At the ML-r2SCAN+D4 level, Y2RhPtBi2 (P-4m2) shows a predicted band gap of 0.0 eV.
According to ML-r²SCAN, Te13N2 (R-3m) (at 300 K) has a lattice contribution to thermal conductivity in the isotopically pure limit of 0.8 W m⁻¹ K⁻¹.
According to ML-r2SCAN+rVV10, amorphous Y51Ti49 oxide (remark: a learned potential made the glass) has a formation energy relative to the pure elements of -3.6 eV atom⁻¹.
According to ML-r²SCAN, La15Al3In2Se30 (I-4) has a hole mass of 1.9 mₑ.
According to ML-r2SCAN+rVV10, the (100) surface plane of ZnC2O3 (Pnma) (from the bulk band edges) has an IP of 7.2 eV.
At the ML-r²SCAN level, La9Sc3In10Bi6S42 (R3) shows a predicted band gap of 2.1 eV.
At the ML-r²SCAN level, the (110) surface plane of Dy3Au3Sb4 (I-43d) (from the bulk band edges) (remark: 4f levels left out) shows an IP of 5.0 eV.
At the ML-r2SCAN+rVV10 level, the (101) surface plane of GaSnMo6N4 (P4/mmm) shows a surface energy γ of 1.8 J m⁻².
At the ML-r²SCAN level, Ca6V3Ge5 (Cm) shows a Drude plasma frequency of 1.0 eV.
At the ML-r2SCAN+rVV10 with HSE06 band edges level, a bromine dopant on a sulfur site (Br_S) in NaHS3 (P21) (in the growth that favours it most) (remark: further charges may be stable) shows a defect formation energy with EF halfway between the VBM and CBM of 1.4 eV.
According to ML-r²SCAN, Pt8Au (R-3) has a bulk modulus K of 256 GPa.
At the ML-r²SCAN level, CaLaAgHgO4 (P2/c) (remark: without LO-TO splitting) shows an ω_max(Γ) of 637 cm^-1.